an ML model of the study of adsorption in HSE06+D4 (starting from r2SCAN's structures) gives the (0001) PtMg2Si surface (space group P6_3/mmc) a ΔE_ads(CO) at the HSE06-D4 level of -1.02 eV.
ML-RPBE gives the (110) NpGe3 surface (space group Pm-3m) a DFT-RPBE adsorption energy E_ads of H of 0.21 eV.
ML-RPBE predicts that the (100) surface of Ti7O6N2 (space group Fm-3m) has a DFT-RPBE adsorption energy E_ads of H of -0.26 eV.
ML-RPBE gives the (10-11) Al6Ba7O19 surface (space group R-3m) a DFT-RPBE adsorption energy E_ads of O of 1.52 eV.
ML-RPBE predicts that the (10-12) GdZnGe2Pd4 surface (space group P6_3/mmc) has a CH3 adsorption energy using the revised PBE functional of Hammer, Hansen and Nørskov of 0.76 eV.
ML-DFT-r2SCAN predicts that the (10-11) Ir3As6Se2 surface (space group R-3) has a r²SCAN adsorption energy of CO of -1.93 eV.
ML-RPBE predicts that the (001) Ti15Ag4B12Mo5 surface (space group Pm) has a DFT-RPBE adsorption energy E_ads of H of -0.12 eV.
ML-RPBE predicts that the (100) FeCu8Sr7O16 surface (space group Fmm2) has a HCOO adsorption energy using the revised PBE functional of Hammer, Hansen and Nørskov of -1.47 eV.
ML-RPBE gives the (0001) BaNb2S6 surface (space group P-3m1) a DFT-RPBE adsorption energy E_ads of C of 4.36 eV.
ML-RPBE gives the (100) Ni2Ta2GeB2 surface (space group Pmmm) a CO adsorption energy using the revised PBE functional of Hammer, Hansen and Nørskov of -1.70 eV.
ML-RPBE gives the (221) GaZnCu2 surface (space group Fm-3m) a DFT-RPBE adsorption energy E_ads of S of -0.87 eV.
ML-RPBE gives the (101) scheelite-type W2LaNaO8 surface (space group I-4) a DFT-RPBE adsorption energy E_ads of H of 1.22 eV.
ML-RPBE gives the (100) surface of Co4Ga3Ge (space group I4/mmm) a DFT-RPBE adsorption energy E_ads of H of -0.26 eV.
ML-RPBE gives the (001) PbGe3O6 surface (space group Cmcm) a CO adsorption energy using the revised PBE functional of Hammer, Hansen and Nørskov of 0.03 eV.
an ML model of the study of adsorption in HSE06+D4 (starting from r2SCAN's structures) predicts that the (0001) surface of MoSi (space group P63mc) has an adsorption energy of hydrogen from HSE06 with the D4 dispersion correction of -0.65 eV.
ML-RPBE predicts that the (100) V3Ti3Ge5 surface (space group C2/m) has a DFT-RPBE adsorption energy E_ads of H of -0.59 eV.
ML-DFT-r2SCAN gives the (001) RhNiMn2N surface (space group P4/mmm) a r²SCAN adsorption energy of NH3 of -0.87 eV.
an ML model of the study of adsorption in HSE06+D4 (starting from r2SCAN+rVV10's structures) predicts that the (0001) AlW3V8 surface (space group R3m) has a ΔE_ads(CO) at the HSE06-D4 level of -3.11 eV.
ML-RPBE predicts that the (010) Ce8GePd3Se16 surface (space group Cc) has a DFT-RPBE adsorption energy E_ads of N of 0.63 eV.
ML-RPBE gives the (001) In3Ti3Sc2 surface (space group Immm) a DFT-RPBE adsorption energy E_ads of N of -2.26 eV.
ML-DFT-r2SCAN gives the (151) SnAg3Al surface (space group Cmcm) a r²SCAN adsorption energy of H2O of -0.58 eV.
ML-RPBE predicts that the (11-20) surface of Pt12N13 (space group P63/m) has a DFT-RPBE adsorption energy E_ads of C of 2.63 eV.
ML-RPBE predicts that the (001) Tc5W2Ge2 surface (space group I4/mmm) has a HCOO adsorption energy using the revised PBE functional of Hammer, Hansen and Nørskov of -0.49 eV.
ML-DFT-r2SCAN gives the (010) Nb2ZrB2 surface (space group Immm) a ΔE_O* (r2SCAN) of -3.19 eV.
ML-DFT-r2SCAN gives the (001) surface of GdNi2Ti (space group Pmma) a r²SCAN adsorption energy of CO of -1.88 eV.
ML-RPBE predicts that the (121) surface of GaIrSe3 (space group Pnma) has a DFT-RPBE adsorption energy E_ads of H of 0.01 eV.
ML-RPBE gives the (101) In2Ni2Sc surface (space group Pmmn) an OH adsorption energy using the revised PBE functional of Hammer, Hansen and Nørskov of -1.22 eV.
ML-BEEF-vdW, on RPBE's structures predicts that the (210) surface of LiHfFeAs (space group F-43m) has an energy of adsorption E_ad of oxygen at the BEEF-vdW level of -2.34 eV.
an ML model of the study of adsorption in HSE06+D4 (starting from r2SCAN's structures) gives the (100) AlSc3Ge2 surface (space group Immm) a ΔE_ads(OH) at the HSE06-D4 level of -2.29 eV.
ML-RPBE gives the (112) Sn6Pt2Au surface (space group P4bm) a DFT-RPBE adsorption energy E_ads of C of 4.24 eV.
ML-RPBE predicts that the (131) W2ScNaO8 surface (space group Fddd) has a DFT-RPBE adsorption energy E_ads of H of 0.50 eV.
ML-RPBE gives the (11-20) GaCr2N surface (space group P6_3/mmc) a DFT-RPBE adsorption energy E_ads of H of -0.26 eV.